Estimated by a model fitted to DFT

* cubic V$_3$Sb(110)/cubic Ca(111) stack: estimated r2SCAN+rVV10 work of separation 2.31 J/m²